Calculated results with some random noise added

monoclinic HfO2, nearest-neighbor pair of a Sr_Hf substitution and La at a Hf site by approximate HSE06 (remark: the host may rearrange around La_Hf–Sr_Hf(0); the host may rearrange around Sr_Hf(0)) → binding energy in the neutral charge state 0.66 eV
m-ZrO2, Sc_Zr-V_O complex by approximate HSE06 → transition level above valence band (+1/0) 4.01 eV
zincite (ZnO), Li_Zn substitution paired with Li at a Zn site by approximate HSE06 (remark: Li_Zn probably holds its hole too weakly here) → binding energy evaluated at the conduction band's bottom -0.62 eV
hexagonal La2O3, Ge atom occupying a La site paired with substitutional N on the O sublattice by approximate HSE06 → transition level above valence band (+3/+2) 1.58 eV
ZrSiO4 (I41/amd), nearest-neighbour configuration of N on the O sublattice and a vacancy on the O sublattice by approximate HSE06 → complex binding energy, N_O(-1) + v_O(0) → N_O–v_O(-1) 0.45 eV
crystalline InGaZnO4, with Ga and Zn ordered in rows, single O vacancy in the first coordination shell of substitutional Zn on the Ga site by approximate HSE06 → defect-pair binding energy for Zn_Ga(-1) + v_O(+2) → Zn_Ga–v_O(+1) 1.05 eV
wurtzite GaN (P63mc), In_Ga-Sc_Ga pair by approximate HSE06 → binding energy with the Fermi level at the valence band's top 0.46 eV
β-Ga2O3, N on the O site by approximate HSE06 → +2/+1 thermodynamic level (from VBM) 1.67 eV
bixbyite In2O3 (Ia-3), complex of Sn substituting for In and a vacant O site by approximate HSE06 → binding energy at E_F = the conduction band's bottom -0.43 eV
wurtzite AlN (P63mc), B_Al-Mg_Al pair by approximate HSE06 → neutral-state association energy 0.9 eV
β-Si3N4, carbon substituting for nitrogen paired with titanium replacing a silicon atom by approximate HSE06 → E(0/-1) − E_VBM 1.63 eV
HfSiO4 (I41/amd), complex of La on the Hf site and Y replacing a Hf atom by approximate HSE06 (remark: a lower state of La_Hf–Y_Hf(+1) may be missing) → (+1/0) level measured from the valence band maximum 0.2 eV